Estimates, from a fitted model

For each compound: ML-estimated Young modulus [GPa]; ML-estimated volume per atom [Å³ per atom]; ML-estimated Debye temperature [K]; ML-estimated melting point [kelvin]; ML-estimated energy of formation [eV/atom]
LaTi₁₂Os₄ is 142 17.2 325 1800 -0.33
Gd₂Cr₂C₃ is 175 13.7 380 1900 -0.40
Ti₂Hf₃ is 121 21 250 1900 -0.03
Ho₂C₂S₇ (C2/m) is 45.6 22 250 1000 -1.00
Mo₂₃B₆ is 378 13.4 515 2500 -0.21
CrN₀.₈₂₄₅As₀.₁₄₅₅ is 343 9.4 634 1900 -0.62
TiSn₂ is 138 21 309 1300 -0.34
Sr₂B₅BrO₉ is 93 12.3 453 1400 -2.87
Ca₃C is 27.8 31 263 1200 -0.16
NbTiPt is 199 16.3 303 2000 -0.65
C₀.₁Ta₀.₉N₀.₉₈ is 448 10.5 465 2700 -1.17
MgCuSO (P4/nmm) is 80 15.1 360 1300 -1.42
LuH1.96N0.0006Li0.0194 is 139 10.7 368 1500 -0.72
KEu(MoO₄)₂ is 73 15.1 308 1400 -2.53
Cr₁.₀₆Fe₀.₉₄Si (I4/mmm) is 295 11.7 613 1700 -0.33
Ta0.9Ti0.1C is 523 10.9 616 3700 -0.76
B₀.₀₁C₀.₉₉ is 1065 5.8 2090 2300 -0.02
Ta₀.₅₄Fe₀.₂₂₅Cu₀.₀₇₅Al₀.₁₆ is 236 15.4 318 1800 -0.19
Sm₀.₃₃₃₅Er₀.₃₃₃₅Yb₀.₆₆₇Lu₀.₆₆₇Si₂O₇ is 186 12.7 474 2200 -3.53
LuGa₃Ge₃ is 102 20 283 880 -0.31
Y₅Al₁₂Zn₅Fe₄Si₆ is 166 16.5 451 1300 -0.47
FTa₃Ti₂V₂ is 199 15.5 324 1900 -0.59
Ti₀.₂Nb₀.₈In is 172 19.4 322 1600 -0.17
Er₆Ti₆Pb₂O₂₃ is 218 12.0 446 1800 -3.38
CuSi₃Ir is 167 14.6 367 1300 -0.30
Sr₀.₄₂Ni₄Sb₉.₈₃Sn₂.₁₇ is 106 23 254 1000 -0.25
Y₃Ti₂AsC₄ is 196 15.3 480 2300 -0.86
BaCu₀.₀₅Ag₀.₉₅Bi is 59 32 174 1100 -0.67
TbB₂N₂ (P4/mbm) is 254 10.3 568 2300 -1.26
Ta₀.₈₁V₀.₁₉C is 507 10.7 609 3500 -0.69
Hf₂Co₃Si₄ is 279 13.5 441 1900 -0.77
hafnium diphosphate (HfP₂O₇) is 138 14.2 485 1900 -2.98